We used a machine-learned model to estimate what the named method would give for every value below; these are not calculations or measurements. Some random noise has been added.

This section concerns a pair of adjacent defects in monolayer MoS2 comprising substitutional Zr on the Mo site and an extra W atom on the monolayer (remark: all defects neutral), whose pair binding energy in ML-estimated HSE06 is about 0.48 eV.
The entry for the 1NN complex of substitutional B on the W site with an adsorbed H atom in monolayer WSe2 records the ML-estimated HSE06 defect-pair binding energy (all species neutral, positive for attraction) as 1.6 eV.
The ML-estimated HSE06 value of the neutral-state binding energy for the Sc_Ge substitutional defect next to a vacancy on the O sublattice in GeO2 (P3121) is about 2.3 eV.
The ML-estimated HSE06 functional places the complex binding energy (sum of the two neutral formation energies minus that of the neutral pair) for monolayer MoS2 containing an added W atom on top of the layer and a single Li atom replacing Mo as nearest neighbours at 6.2 eV.
